Surrogate-model predictions

compound, theory, remark, work of separation [J/m²]
CaCN2(01-12) on top of cubic LaAlO3(110), ML-estimated r²SCAN+rVV10, -, 1.51
TbTe(100) on top of YCo5(0001), ML-estimated r²SCAN+rVV10, -, 2.31
P63/mmc Cr2AlC(0001) on R-3m NaN3(01-12), ML-estimated r²SCAN+rVV10, this method failed a lab check: work of separation, 0.47
TaN(10-10) [P-62m] on top of Al(111), ML-estimated r²SCAN+rVV10, -, 3.31
TiGa3(001) on top of CaHBr(001), ML-estimated r²SCAN+rVV10, this method failed a lab check: work of separation, 0.73
Pm-3m HoMg(100) on Pmmn Cu3Al(100), ML-estimated r²SCAN+rVV10, -, 2.73
HgIn(10-14) on top of CsBr(110), ML-estimated r²SCAN+rVV10, this method failed a lab check: work of separation, 0.34
LaMg3(110) on top of Yb(100), ML-estimated r²SCAN+rVV10, -, 1.64